## TlPaO3 [Pnma], (100) surface, from the bulk band edges
ML-HSE06 results
IP: 5.93 eV

## AuGeNbO5 (100) [P21], from the bulk band edges
ML-r2SCAN+U results
IP: 6.22 eV

## C4H7O3N (010) [Pc], from the bulk band edges
ML-HSE06 results
IP: 7.27 eV

## ZnBa2Ge2TeS6O4 (201) [Cmm2], from the bulk band edges
ML-HSE06 results
IP: 6.40 eV

## MnVP2O8 (101) [P21/m], from the bulk band edges
ML-r2SCAN+U results
IP: 7.46 eV

## CsErMgTe3 [Cm], (010) surface, from the bulk band edges
ML-r2SCAN+rVV10 results
remark: 4f levels left out
IP: 4.76 eV

## Be4CdSe5 (001) [I-4m2], from the bulk band edges
ML-HSE06 results
IP: 4.86 eV

## Pa7LaO19 (10-11) [P-6c2], from the bulk band edges
ML-r2SCAN results
IP: 6.59 eV

## Ba3FeC3N3 (0001) [P63/m], from the bulk band edges
ML-HSE06 results
IP: 2.29 eV

## Be2HgTe2Se (110) [P1], from the bulk band edges
ML-HSE06 results
IP: 5.67 eV

## K3AsOS3 [Cmc21], (010) surface, from the bulk band edges
ML-r2SCAN results
IP: 4.47 eV

## Ga7AlSb8 [F-43m], (100) surface, from the bulk band edges
ML-r2SCAN+rVV10 results
IP: 4.51 eV

## KFr3F4 (311) [Cmmm], from the bulk band edges
ML-r2SCAN results
IP: 5.24 eV

## AlLi3Rb2O4 (11-20) [P3m1], from the bulk band edges
ML-HSE06 results
IP: 4.39 eV

## chromium oxide trifluoride (CrOF3) [P41], (102) slab, from the bulk band edges
ML-HSE06 results
IP: 10.20 eV

## HfGaLuO5 (10-1) [P2/m], from the bulk band edges
ML-r2SCAN results
IP: 6.87 eV